Properties predicted by machine learning for materials that may not exist.

formula; space group; functional; remark; highest optical phonon frequency at Γ [cm-1]
monoclinic nickel(II) bromate; P2_1/c, monoclinic; ML-r2SCAN+U; without LO-TO splitting; 833
monoclinic La3Gd5O12 (lanthanum gadolinium oxide); Pm, monoclinic; ML-DFT (r2SCAN); without LO-TO splitting; 572
tetragonal MgBe4ZnSe6 (magnesium beryllium zinc selenide); P-42_1m, tetragonal; ML-r2SCAN+rVV10; without LO-TO splitting; 554
orthorhombic TaMnO4 (tantalum manganese oxide); Imm2, orthorhombic; ML-hybrid DFT (HSE06); without LO-TO splitting; 862
tetragonal Bi2ZnSe2S2; I-4, tetragonal; ML-DFT (r2SCAN); without LO-TO splitting; 282
BiIn3Te6; P-1; ML-r2SCAN+rVV10; without LO-TO splitting; 179
monoclinic Ga4CdP4Se; C2, monoclinic; ML-DFT (r2SCAN); without LO-TO splitting; 375
orthorhombic CoSnNb2O8 (cobalt tin niobium oxide); Immm, orthorhombic; ML-r2SCAN+U; without LO-TO splitting; 831
monoclinic lithium metaarsenite; C2, monoclinic; ML-DFT (r2SCAN); without LO-TO splitting; 825
Rb2Cd2(SO4)3; P-1; ML-r2SCANh; without LO-TO splitting; 1235
tetragonal AlCuSb2P4; I-42m, tetragonal; ML-HSE06+D3; without LO-TO splitting; 441
fresnoite-type V3Rb2O8; -; ML-r2SCAN+U; without LO-TO splitting; 1013
monoclinic Ca8Gd6Ru3O23 (calcium gadolinium ruthenium oxide); P2_1, monoclinic; ML-DFT (r2SCAN); without LO-TO splitting; 689
SrY4Si5O17; P21/m; ML-DFT (r2SCAN); without LO-TO splitting; 1103
La3PSe6; Cmc21; ML-r2SCANh; without LO-TO splitting; 357
Rb2Pt3Se7Cl12; C2/m; ML-r2SCAN+rVV10; without LO-TO splitting; 359
monoclinic ScIn3Ag4S8 (scandium indium silver sulfide); Pc, monoclinic; ML-DFT (r2SCAN); without LO-TO splitting; 367
AcOF; R-3m; ML-DFT (r2SCAN); without LO-TO splitting; 401
trigonal TlS2IO8; P-31m, trigonal; ML-DFT (r2SCAN); without LO-TO splitting; 1253
Mg2Se3O8; C2/c; ML-DFT (r2SCAN); without LO-TO splitting; 882
tetragonal Ba2Se3 (barium selenide); I4_1md, tetragonal; ML-r2SCAN+rVV10; without LO-TO splitting; 220
SrCaMgAs2; Cmc21; ML-r2SCAN+rVV10; without LO-TO splitting; 303
Pu2O2S; P-3m1; ML-r2SCAN+U; without LO-TO splitting; 422
monoclinic tribasic sodium phosphate; C2/c, monoclinic; ML-DFT (r2SCAN); without LO-TO splitting; 1085